* tetragonal Li$_2$Zr$_8$MnZnS$_{13}$ (#83): ML-r²SCAN interband imaginary permittivity ε″ at 1 eV 15.4